Estimated by a model fitted to DFT

formula	functional	remark	work of separation [J/m²]
SrPd2(111) on AgCl(100)	ML-estimated r2SCAN+rVV10	this method failed a lab check: work of separation	1.5
Ni2Si(101) on PdHg(110)	ML-estimated r2SCAN+rVV10	-	2.9
Ce(111) on a V-terminated V2AlC(0001) substrate	ML-estimated r2SCAN+rVV10	this method has passed no lab check, and failed one on pairs that react	3.4
Fm-3m PbSe(100) on R3m Ga3PO7(11-20)	ML-estimated r2SCAN+rVV10	-	1.6
Ni3N(10-11) on BaAg5(10-10)	ML-estimated r2SCAN+rVV10	-	2.5
KTbS2(10-14) on PrN(100)	ML-estimated r2SCAN+rVV10	-	0.8
Sb2S3(100) on SrO(100)	ML-estimated r2SCAN+rVV10	-	0.4
P-3m1 Ta2C(0001) on P63/mcm Y5Ge3(0001)	ML-estimated r2SCAN+rVV10	-	3.4
Co2FeAl(111) on CeO2(111)	ML-estimated r2SCAN+rVV10	this method failed a lab check: work of separation	2.9
YPt3(100) on LaRu2(100)	ML-estimated r2SCAN+rVV10	-	4
Nb(110) on Hf(0001)	ML-estimated r2SCAN+rVV10	-	4.2
WB2(0001) on Fe3O4(111)	ML-estimated r2SCAN+rVV10	-	3.6
P-6m2 ZrTe(11-20) on Pnma NiSi(011)	ML-estimated r2SCAN+rVV10	-	1.9
P63/mmc Lu(0001) on Im-3m Li(100)	ML-estimated r2SCAN+rVV10	-	1.5
SrAgP(10-10) on Ba2ZrO4(001)	ML-estimated r2SCAN+rVV10	-	0.8
ZrSe2(0001) on RbCl(100)	ML-estimated r2SCAN+rVV10	-	0.2
Ti2AlC(0001) on PrCd(111)	ML-estimated r2SCAN+rVV10	-	2.7
Im-3m Nb(110) on I4/mcm Cr5B3(101)	ML-estimated r2SCAN+rVV10	-	5.5
SrSn2As2(0001) on Cu(111)	ML-estimated r2SCAN+rVV10	-	1.3
ε-GaSe(0001) on Y3TaO7(110)	ML-estimated r2SCAN+rVV10	-	0.4
Rh2S3(001) on Mg2Sn(110)	ML-estimated r2SCAN+rVV10	-	1.8
Cc Cu2GeSe3(010) on F-43m ThNiSn(110)	ML-estimated r2SCAN+rVV10	-	1.9
YAg(110) on TlF(100)	ML-estimated r2SCAN+rVV10	this method failed a lab check: work of separation	0.8
Nb(110) on a WO2(100) substrate	ML-estimated r2SCAN+rVV10	this method has passed no lab check, and failed one on pairs that react	3
Pm-3m ScPd3(110) on Pm-3m FeCo(110)	ML-estimated r2SCAN+rVV10	-	3.4
CuPd(110) on KBr(110) (rock salt structure)	ML-estimated r2SCAN+rVV10	this method failed a lab check: a work of adhesion's change between two substrates	0.6
P6/mmm ThNi2(0001) on Fm-3m ZrO2(111)	ML-estimated r2SCAN+rVV10	this method failed a lab check: work of separation	1.6
NiSi(001) on FePt(001)	ML-estimated r2SCAN+rVV10	-	4.7
BaS3(001) on RuIn3(001)	ML-estimated r2SCAN+rVV10	-	1.3
SmRh(100) on SrNbO3(101)	ML-estimated r2SCAN+rVV10	-	3.1
Nb6C5(11-1) on Os(10-10)	ML-estimated r2SCAN+rVV10	-	4.4
Sr2Nb5O9(001) on FeNi3(111)	ML-estimated r2SCAN+rVV10	-	2